| Crystal | Symmetry | Functional | dip reflectivity R_dip [%] |
|---|---|---|---|
| SrLa2Zn9B3W12 | R-3m | ML-DFT-r2SCAN | 51.7 |
| MgAu2Sb | Pmmm | ML-DFT-r2SCAN | 62.1 |
| Co2PtIn | P4/mmm | ML-DFT-r2SCAN | 49.1 |
| SrHfNb2Ga8IrAu2 | R-3m | ML-DFT-r2SCAN | 48.2 |
| Mo6O13 | C2/m | ML-r2SCAN+U | 12.6 |
| Hf4Cd2N | Fd-3m | ML-r2SCAN+rVV10 | 43.9 |
| Ca2La4Hf3N9 | Fm-3m | ML-DFT-r2SCAN | 18.1 |
| YAu | Cmcm | ML-DFT-r2SCAN | 38.4 |
| CoNbTe5 | Cmcm | ML-r2SCAN+rVV10 | 41.4 |
| VMn5Co4 | P4/mmm | ML-DFT-r2SCAN | 47.0 |
| TaTc5Ge2Mo4 | P4mm | ML-DFT-r2SCAN | 56.2 |
| SrPAl4Si2 | R-3m | ML-DFT-r2SCAN | 36.8 |